Estimates, from a fitted model

Table. ML-estimated Debye temperature [kelvin].
Ba0.6Sr0.4Pb3 intermetallic, 128
PtSi2La2O8, 397
Fe2Pb, 214
RhF2 (rhodium fluoride), 310
Fe2CoP12 (iron cobalt phosphide), 681
DyNi2Ge, 311
AsFeInTiV, 321
Ir2FeCaNd2O9, 380
K12Sb4Se13, 161
TeAsRh, 350
Sr2Cd0.75Mn0.25GaO5.05, 371
Nb0.95Mn2.05 intermetallic, 420
Ce0.98Pr0.02O2 (cerium praseodymium oxide) (Fm-3m), 452
ordered InP0.125As0.875, 248
Gd2CdO4 (gadolinium cadmium oxide), 330
Sr2LuCu3O6 (strontium lutetium copper oxide), 368
Ag6Rb3S2I5, 114
BaCu1.94Ag0.06SnS2Se2, 238
FPtTe2, 187
Rb2TaAgSe4 (rubidium tantalum silver selenide), 126
RbOs2Se6 (rubidium osmium selenide), 162
DyCu3Ru4O12 (Im-3), 478
NbAlPd2 intermetallic, 216
Au3BiS3, 121
Zn2.4Mg0.6Sb1.4925Bi0.4975Te0.01 (P-3m1), 190
NaH42Mn6Fe3Te2O38, 434
MnH7As3NO6, 310
Gd0.2Ba0.8 intermetallic, 112
Pb2SnSbS0.52O5.98, 221
Ta0.8CoAs0.38Sb0.62, 327
HfP1.62S0.38, 401
SiMoAu, 321